Neural-network predictions for real and hypothetical materials (not first-principles results)

BaYO(BO3) (space group P-6m2)
functional: ML-r2SCAN meta-GGA
shear modulus: 44 GPa

rhodium mercury selenide Rh2HgSe3 (space group P-3m1)
functional: ML-r2SCAN meta-GGA
shear modulus: 23 GPa

Li2GaRhSi2O8 (space group P212121)
functional: ML-r2SCAN+U
shear modulus: 76 GPa

Ba3MgB8C8 (space group P-421m)
functional: ML-DFT (PBEsol)
shear modulus: 88 GPa

thallium gallium sulfide TlGa5S8 (space group C2/m)
functional: ML-HSE06 hybrid DFT
shear modulus: 19 GPa

AcMnCrMoO7 (space group I-42m)
functional: ML-r2SCAN+U
shear modulus: 49 GPa

intermetallic Ti5Al2 (space group C2/m)
functional: ML-r2SCAN meta-GGA
shear modulus: 61 GPa

Ag3RuS2F8 (space group C2/m)
functional: ML-r2SCAN+rVV10
shear modulus: 9 GPa

intermetallic Nb3CrMn8 (space group R3m)
functional: ML-r2SCAN meta-GGA
shear modulus: 93 GPa

intermetallic SrFe4 (space group I-4m2)
functional: ML-r2SCAN meta-GGA
shear modulus: 30 GPa

HfAgGa2 (space group Pmma)
functional: ML-r2SCAN meta-GGA
shear modulus: 56 GPa

molybdenum technetium beryllium silicide MoTc4BeSi2 (space group I4/mcm)
functional: ML-r2SCAN meta-GGA
shear modulus: 116 GPa

intermetallic Zr6Cu7Zn16 (space group Fm-3m)
functional: ML-r2SCAN meta-GGA
shear modulus: 63 GPa

Ba3HfSe5 (space group P-1)
functional: ML-r2SCAN meta-GGA
shear modulus: 20 GPa

vanadium monoboride (VB) (space group P-62m)
functional: ML-r2SCAN meta-GGA
shear modulus: 234 GPa

magnesium indium lutetium telluride MgInLuTe4 (space group I-4)
functional: ML-r2SCAN meta-GGA
shear modulus: 12 GPa

BaNdNi2AuO6 (space group I4/mmm)
functional: ML-r2SCAN+U
shear modulus: 60 GPa

Ag18MnN6Se5O18 (space group P1)
functional: ML-r2SCAN meta-GGA
shear modulus: 11 GPa

barium palladium oxide Ba4Pd3O9 (space group P1)
functional: ML-r2SCAN meta-GGA
shear modulus: 38 GPa

lutetium hafnium thorium nitride Lu3Hf3Th26N34 (space group I4/m)
functional: ML-r2SCAN meta-GGA
shear modulus: 97 GPa

niobium magnesium germanide Nb5MgGe2 (space group I4/mmm)
functional: ML-r2SCAN meta-GGA
shear modulus: 67 GPa

intermetallic SrMgFeAl2 (space group Imm2)
functional: ML-r2SCAN meta-GGA
shear modulus: 33 GPa

MnPt6Mg5 (space group Cmmm)
functional: ML-r2SCAN meta-GGA
shear modulus: 72 GPa

SrZn15P2Pd9RhW (space group P3)
functional: ML-r2SCAN meta-GGA
shear modulus: 35 GPa